Estimates, from a fitted model

Columns: ML-estimated melting point T_m [K]; ML-estimated highest optical mode frequency [THz]; ML-estimated Debye characteristic temperature [kelvins]; ML-estimated modulus of compression [GPa]; ML-estimated Young's modulus [GPa]
Pd3SeBr7 is 585 8.3 131 17.9 20.5
TbHfAu3 intermetallic is 1820 5.1 208 125 121
S0.9Se0.1 is 373 15 179 10.0 16.7
lithium sulfide (LiS3) is 556 16 289 20.1 31.8
TlKAsF7 is 564 20 179 18.7 22.0
lutetium lanthanum sulfide (Lu3La2S2) is 1756 7.4 209 64 81
rubidium zinc fluoride (Rb4Zn3F10) is 1040 12 348 61 74
sodium cadmium silver fluoride (NaCdAgF4) is 875 13 264 58 47.4
potassium neodymium bromide (K10Nd3Br19) is 918 5.6 145 13.9 17.9
erbium magnesium silver oxide (ErMgAgO3) is 1777 18 353 128 131
KAl2F7 is 1086 21 529 69 111
P4mm BaCu2SbSe2F2 is 1075 8.8 243 54 60
LaTa2 intermetallic is 1831 5.7 156 91 74
EuF4Rb is 1246 12 259 47.5 57
yttrium disulfide is 1764 13 349 84 107
RbCSP is 588 48 160 13.8 15.3
Cs3LaF6 is 1155 11 174 26.0 27.3
lead tetrabromide is 394 6.7 102 11.3 12.8
ytterbium boride (Yb2B) is 1325 12 175 44.0 47.5
ScTe2 is 1555 6.4 225 47.1 70
nickel tin boride (Ni4SnB) is 1384 17 359 193 177
nickel platinum nitride (Ni2.94Pt0.06N) is 1290 19 393 210 194
strontium indium oxide (Sr3In2O6) is 1850 19 344 110 115
Lu7Os3 intermetallic is 1769 5.8 199 94 104
rubidium tetrathiophosphate is 988 18 169 18.0 17.2
Al2Se5 is 974 13 217 21.7 37.5
GePt3 is 1450 6.4 237 229 160
MnFeN2 is 1608 19 507 165 177
ruthenium antimonide (RuSb3) is 1266 7.3 269 103 144
Sc2FeGa3 intermetallic is 1451 8.8 395 106 158
EuSn intermetallic is 1453 3.8 196 39.1 61
RbGaTe2 is 1012 6.8 146 17.7 25.6